## GdMgCo₃Ni (space group R3m)
ML-r²SCAN results
mean interband ε2 from 800 to 2500 nm: 42.1

## Bi3AsTe3 (space group Pm)
ML-r2SCAN+SOC results
valence spin splitting coefficient α: 0.8029 eV Å

## Ca₄Nb₂O₉ (space group P3̄c1)
ML-r²SCAN results
Young's modulus: 142 GPa

## Ti₃₁Ge₉ (space group P2₁/m)
ML-r²SCAN results
density: 5.41 g/cm³

## Mg₂VN₃ (space group C222)
ML-r²SCAN results
density: 3.14 g/cm³

## CoFeTa₄O₁₂ (space group Cmmm), Fe vacancy defect (Vac_{Fe}), in the growth that favours it most
ML-r2SCAN with HSE06 band edges results
remark: further charges may be stable
formation energy with Fermi level at valence band top (charge +2): 1.46 eV

## BaLi₂ZrTe₄ (space group I222)
ML-r2SCAN+rVV10 results
vibrational free energy (100 K): 16.2 meV/atom

## Ba2SrPoO6 (space group R-3)
ML-r2SCAN+SOC results
conduction spin splitting coefficient α: 0.0000 eV Å

## LaCuAu₄Si₂ (space group R3̄m)
ML-r²SCAN results
lowest plasmon: 12.7 eV

## La₂MgIn₂ (space group P31m)
ML-r²SCAN results
Poisson ratio: 0.252

## BaGaF₅ (space group C2/c)
ML-r²SCAN results
minimum lattice thermal conductivity: 0.742 W/(m K)

## SnTiO3 (space group Cc)
ML-HSE results
reflectance below the gap: 0.164

## CaGe on GaN(000-1)
ML-r2SCAN with HSE06 band edges results
remark: this method failed a lab check
hole barrier: 1.84 eV

## LaAgOS (space group Pcca)
ML-r2SCAN shifted to the HSE06 gap results
refractive index at long wavelengths: 2.44

## SrAu₂SnS₄ (space group I222)
ML-r2SCAN+rVV10 and r2SCAN results
size of hydrostatic d: 0.00 pC/N

## AlCo₄CuSbTe₉ (space group Pmm2)
ML-r²SCAN results
bulk over shear modulus: 1.83

## BaLaNbO5 (space group P1), at 300 K
ML-r²SCAN results
median speed (heat carriers): 2.45 km/s

## Fe₄Ga₃ (space group I4/mmm)
ML-r²SCAN results
absorption of a small sphere in water (700 to 1350 nm): 4.89 μm²/μm³

## HfP4O12 (space group I41/acd)
ML-HSE results
predicted least direct gap with spin-orbit coupling: 7.20 eV

## Sr₂ScRuO₆ (space group Fm3̄m)
ML-r²SCAN results
vibrational free energy (298 K): 28 meV/atom

## Hf₅Ru₈In₅ (space group I4/m)
ML-r²SCAN results
predicted band gap with spin-orbit coupling: 0.00 eV

## Sm₃Cu₃Bi₄ (space group I4̄3d)
ML-r2SCAN+rVV10 results
distance to the next conduction band of its spin: 0.09 eV

## tetragonal PdS(100) covered by hexagonal MoS₂(0001)
ML-r2SCAN+rVV10 with HSE06 band edges results
conduction offset (film less substrate): 0.73 eV

## CrVMoO₆ (space group P3̄1c)
ML-r2SCAN+U results
distance to the next valence band of its spin: 0.011 eV

## MgCuZn4 (space group Pmma)
ML-r²SCAN results
interband ε2 (1 eV): 35.5

## YHgF5 (space group P-1)
ML-r²SCAN results
predicted gap slope with log volume: -0.51 eV

## In₀.₁₂₅Ga₀.₈₇₅As₀.₁₂₅Sb₀.₈₇₅/In₀.₆₈₇₅Ga₀.₃₁₂₅As₀.₆₂₅Sb₀.₃₇₅, coherently strained to (001)-oriented Zn₀.₁₂₅Cd₀.₈₇₅Se
ML-HSE06+SOC results
predicted first layer's gap: 0.454 eV

## Tb₃Ga₅O₁₂ (space group Ia3̄d)
ML-r²SCAN results
hole polaron mass: 12.3 m_e

## La₃Y₃Si₃Pt₅Au (space group P23)
ML-r²SCAN results
reflectance (550 nm): 48.2 %

## La2Cu4SnHg3 (space group P-4m2)
ML-r²SCAN results
longitudinal sound speed: 3.29 km/s

## AuGa₃As₂Ba₂ (space group P4̄m2), (100) surface, from the bulk band edges
ML-HSE results
electron affinity: 2.98 eV

## Pb3O(OH)2Cl2 (space group R-3)
ML-r2SCAN shifted to the HSE06 gap+SOC results
refractive index at long wavelengths: 2.07